Crystal & Symmetry & System & Theory & Result \\
\hline
In0.375Al0.0625Ga0.5625As–In0.75Ga0.25As heterointerface, strained to InP (001) & - & - & ML-HSE06 + spin-orbit coupling & predicted Eg(In0.375Al0.0625Ga0.5625As) 0.72 eV \\
Be3Fr2S4 & Ibam, orthorhombic & evaluated at temperature T = 300 K & ML-r2SCAN+rVV10 & κL along c 1.61 W/(m K) \\
Rh4VMg3 & R-3m, rhombohedral & - & ML-r²SCAN & DOS at EF with SOC 0.390 per eV per atom \\
Bi2RuTi4 & I4/mcm, tetragonal & - & ML-r²SCAN & maximum plasma energy ħω_p 2.32 eV \\
AuInK8I8 & Cmmm, orthorhombic & - & ML-r2SCAN + spin-orbit coupling & valence-band linear Rashba/Dresselhaus spin-splitting coefficient 0.0000 eV Å \\
NpH3CoPO5 & P-1 & - & ML-r2SCAN+rVV10 shifted to the HSE06 gap & predicted E_onset − Eg 0.065 eV \\
SnRhFe & Pnnm, orthorhombic & - & ML-r²SCAN & Debye velocity 2.52 km s⁻¹ \\
BaSnF6 & P21/c & - & ML-r²SCAN & vibrational free energy at 100 K 44.7 meV per atom \\
C4H10F2N6O4Zn & P21/c, monoclinic & - & ML-r2SCAN+rVV10 & energy offset of the second conduction band from the first 0.00 eV \\
Ag2CaGeS4 & Pmn21, orthorhombic & - & ML-r2SCAN+rVV10 shifted to the HSE06 gap & refractive index n (λ → ∞) 2.34 \\
Rh7FeV12Ta4 & P4/mmm, tetragonal & - & ML-r²SCAN & spectral extent of optical hyperbolicity 0.000 eV \\
HgNa2TeCl2 & Cmc21, orthorhombic & - & ML-r2SCAN+rVV10 & predicted spin-orbit-corrected direct band-gap energy 2.59 eV \\